ML-r2SCAN gives BaCoInSi in P21/m a plasma frequency of 2.99 eV.
ML-r2SCAN gives La2Rh3CuSn4 in P-4m2 a plasma frequency of 4.13 eV.
ML-r2SCAN gives Ba2Ca4Ge in I4/mmm a plasma frequency of 1.55 eV.
ML-r2SCAN gives Hf₂Nb₄Si₁₂Ir₃Rh₃ in Amm2, no. 38 a plasma frequency of 2.80 eV.
ML-r2SCAN predicts that LaAl₄CoSi₂Rh in Amm2, no. 38 has a plasma frequency of 3.60 eV.
ML-r2SCAN gives Pm2Pd2Pt4Au23 in C2/m a plasma frequency of 4.51 eV.
ML-r2SCAN gives barium calcium cobalt silicide (BaCaCo₂Si₂) in Pmma, no. 51 a plasma frequency of 2.60 eV.
ML-r2SCAN gives zirconium titanium nitride (Zr₂TiN₂) in Pnma, no. 62 a plasma frequency of 2.86 eV.
ML-r2SCAN predicts that Ta₂₀Ge₉C₉ in P-1, no. 2 has a plasma frequency of 2.72 eV.
ML-r2SCAN predicts that Cu7Zn2Al in Cmmm has a plasma frequency of 7.92 eV.
ML-r2SCAN gives the Ru-Ir compound RuIr₅ in Cmmm, no. 65 a plasma frequency of 8.67 eV.
ML-r²SCAN+rVV10 gives potassium hafnium sulfide (KHf₄S₈) in R-3m, no. 166 a plasma frequency of 2.25 eV.
ML-r2SCAN predicts that Ba₂Er₂In₂Si₄Mo₄C₃ in Cm, no. 8 has a plasma frequency of 2.23 eV.
ML-r2SCAN gives the Ta-Zn compound TaZn₅ in Cmmm, no. 65 a plasma frequency of 4.97 eV.
ML-r2SCAN predicts that the Ba-Ir-Y compound BaIrY₄ in Pmma, no. 51 has a plasma frequency of 1.79 eV.
ML-r2SCAN gives tantalum cobalt boride (Ta₃Co₄B₇) in Cmcm, no. 63 a plasma frequency of 2.52 eV.
ML-r2SCAN gives the Sc-Ag-Ni compound Sc₈AgNi₂ in C2/m, no. 12 a plasma frequency of 1.59 eV.
ML-r2SCAN predicts that the Ti-Pt compound TiPt₂ in P6₃/mmc, no. 194 has a plasma frequency of 3.67 eV.
ML-r2SCAN predicts that Ba4Sr3Sc in P4/mmm has a plasma frequency of 1.62 eV.
ML-r2SCAN predicts that the Ba-Ca compound Ba₃Ca₇ in C2/m, no. 12 has a plasma frequency of 1.53 eV.
ML-r2SCAN predicts that vanadium manganese boride (VMnB₂) in Pnma, no. 62 has a plasma frequency of 2.17 eV.
ML-r²SCAN+rVV10 gives yttrium cobalt nitride (Y₁₂Co₅N) in C2/m, no. 12 a plasma frequency of 1.42 eV.
ML-r2SCAN predicts that the La-Zn-In compound LaZnIn₁₁ in C2/m, no. 12 has a plasma frequency of 5.48 eV.
ML-r2SCAN predicts that VZn₂Fe₃CoPt₁₂ in P4/mmm, no. 123 has a plasma frequency of 3.84 eV.
ML-r2SCAN gives TiNb2Zn in P4/mmm a plasma frequency of 4.50 eV.
ML-r2SCAN gives the Rh-Al-Sr compound Rh₂AlSr in Fm-3m, no. 225 a plasma frequency of 5.01 eV.
ML-r2SCAN predicts that the Mg-Zr-Sc-Ag compound Mg₄Zr₃ScAg₉ in P6/mmm, no. 191 has a plasma frequency of 3.60 eV.
ML-r2SCAN gives the Ni-Zn compound Ni₅Zn in P6₃/mcm, no. 193 a plasma frequency of 5.12 eV.
ML-r2SCAN gives Al₄Zn₂Cu₇AgIr₂ in P4/mmm, no. 123 a plasma frequency of 5.74 eV.
ML-r2SCAN predicts that the Li-Ba-Bi compound Li₂BaBi₂ in I4/mmm, no. 139 has a plasma frequency of 3.40 eV.
ML-r²SCAN+rVV10 gives Cu2GaTe3 in P6/mmm a plasma frequency of 3.43 eV.
ML-r2SCAN gives the Ca-Bi-Al compound CaBi₆Al in P4/mmm, no. 123 a plasma frequency of 5.39 eV.